# Values estimated by a neural network for known or invented materials (not first-principles results)

Formula  Space group  Case  Functional  Remark  Result
FeSi2  Fddd, #70  -  ML-r²SCAN  without LO-TO splitting  ω_max(Γ) 504 cm-1
amorphous Hf48Zr24La21Y7 oxide  -  -  ML-r²SCAN  a learned potential made the glass  dielectric constant κ (static) 22
Li3B3O5(OH)2  Pnma, #62  -  ML-r²SCAN  without LO-TO splitting  ω_max(Γ) 3639 cm-1
SrWO4  P4/nbm, #125  substitutional chlorine on the oxygen site  ML-HSE06  further charges may be stable  (1+/0) charge transition level above the VBM 3.6 eV
Ba4In2Cu2B2S9  Pm, #6  at 300 K  ML-r²SCAN  -  monoisotopic lattice thermal conductivity 0.6 W/m-K
a-Ti-Hf-Ta-O-N (cation ratio Ti:Hf:Ta = 63:32:5, N/(N+O) = 0.1)  -  -  ML-r2SCAN+rVV10  a learned potential made the glass  mass per unit volume 6.2 g/cm3
Cu3Zn2Ga  Pmma, #51  (102) surface plane  ML-r²SCAN  -  surface formation energy 1.2 J/m2
BaInBi  Pnma, #62  (001) surface plane  ML-r²SCAN  -  surface formation energy 0.4 J/m2
Ni2Cu2Zn3Sc  R-3m, #166  (10-110) surface plane  ML-RPBE  -  adsorption energy of atomic nitrogen at the GGA-RPBE level -0.7 eV
BaAgAmS3  C2/m  -  ML-r2SCAN+rVV10  -  Drude plasma frequency 0.9 eV
P42/mnm IrO2(100) on P-3m1 La2O3(0001)  -  -  ML-r2SCAN+rVV10 with HSE06 band edges  this method failed a lab check  n-type SBH 3.2 eV
amorphous Ni–Al alloy (63 at.% Ni and 37 at.% Al, 2.342 g/cc)  -  -  ML-r2SCAN+rVV10  a learned potential made the glass  elastic modulus 148 GPa
a-Ga–Ge (41 at.% Ga and 59 at.% Ge)  -  -  ML-r2SCAN+D3  a learned potential made the glass  predicted band gap Eg excluding band-tail states 1.5 eV
a-Ga–Ge–Sb–Se (28 at.% Ga, 13 at.% Ge, 7 at.% Sb and 52 at.% Se)  -  -  an ML model of a learned potential  -  density (d) 4.8 g/cm3
GaAs0.8125Sb0.1875/Al0.8125Ga0.1875As on In0.625Al0.375As(001)  -  -  ML-HSE06+SOC  this method failed a lab check  valence band offset Ev(first layer) − Ev(second layer) 0.6 eV
BaFeF4  I4/mcm, #140  -  ML-r2SCAN+U  without LO-TO splitting  ω_max(Γ) 466 cm-1